Hf3Si2(100) grown on ZrTe3(001) / ML-r2SCAN+rVV10 (remark: this method failed a lab check) / W_sep 2.1 J/m^2